Surrogate-model predictions

1. P3121 Te(10-10) on I41/amd LuPO4(100): ML-predicted r2SCAN+rVV10 separation work 0.3 J/m2
2. TiO$_2$(110) (P4$_2$/mnm)/tetragonal ZnF$_2$(100) interface: ML-predicted r2SCAN+rVV10 separation work 1 J/m2
3. rhombohedral PtCoO$_2$(01$\bar{1}$2)/orthorhombic BaPd(010) interface: ML-predicted r2SCAN+rVV10 separation work 1.5 J/m2
4. hexagonal Nb$_5$N$_6$(0001)/tetragonal BaAu$_2$O$_4$(110) interface: ML-predicted r2SCAN+rVV10 (remark: this method failed a lab check: work of separation) separation work 3.6 J/m2
5. cubic ThTe(110)/cubic Na$_2$Se(110) interface: ML-predicted r2SCAN+rVV10 (remark: this method failed a lab check: work of separation) separation work 0.7 J/m2
6. cubic La(111)/cubic TiRu(100) interface: ML-predicted r2SCAN+rVV10 separation work 4.1 J/m2
7. W(100) (Im$\bar{3}$m)/cubic Ni(111) interface: ML-predicted r2SCAN+rVV10 separation work 5.4 J/m2
8. cubic Mo$_3$Ge(110)/cubic Ti$_3$AlC(100) interface: ML-predicted r2SCAN+rVV10 separation work 4.2 J/m2
9. tetragonal W$_2$B(001)/tetragonal Cr$_5$B$_3$(001) interface: ML-predicted r2SCAN+rVV10 separation work 7.8 J/m2
10. hexagonal LaGa$_2$(0001)/tetragonal Ba$_2$OTe(001) interface: ML-predicted r2SCAN+rVV10 (remark: this method failed a lab check: work of separation) separation work 0.6 J/m2
11. P4/mmm TiAl(001) on R3m NiS(02-21): ML-predicted r2SCAN+rVV10 separation work 4.4 J/m2
12. P63/mcm Zr5Si3(0001) on F-43m CdS(111)A: ML-predicted r2SCAN+rVV10 (remark: this method failed a lab check: work of separation) separation work 2.5 J/m2